Surrogate-model predictions for materials that may not exist (not calculations):

With ML-r2SCAN+rVV10, we obtain for cubic NaBr(100) covered by body-centered cubic W(110) (remark: this method failed a lab check) an ideal work of separation of 0.51 J/m^2. Calculations on Fm-3m GeTe(100) on C2/m Ga4GeO8(001) with ML-r2SCAN+rVV10 (remark: this method failed a lab check) yield an ideal work of separation of 0.70 J/m^2. Calculations on P42/mnm RuO2(110) on Fm-3m TaC(100) with ML-r2SCAN+rVV10 (remark: this method failed a lab check) yield an ideal work of separation of 2.37 J/m^2. With ML-r2SCAN+rVV10, we obtain for F-43m ZnS(110) on Fm-3m BaF2(111), fit 4 (remark: this method failed a lab check) an ideal work of separation of 0.62 J/m^2.